Machine-learning estimates, not calculations

| Compound | Space group | Case | Functional | Remark | Result |
|---|---|---|---|---|---|
| 3C-SiC | F-43m | Ba on Si's site next to interstitial vanadium (V, which isn't a vacancy) | surrogate DFT-HSE06 | - | binding energy (positive if they attract) (Ba_Si(-1) + vanadium_i(+1) → Ba_Si–vanadium_i(0)) 2.74 eV |
| θ-Al2O3 | C2/m | lithium at an aluminum site next to strontium on the aluminum site | ML-HSE06 | shallow levels aren't counted | -1/-2 thermodynamic level (from VBM) 2.13 eV |
| monoclinic HfO2 | - | nearest-neighbor pair of an extra, interstitial K atom and a missing Hf atom | ML-estimated HSE06 | shallow levels aren't counted | thermodynamic +2/+1 level above the valence band 0.31 eV |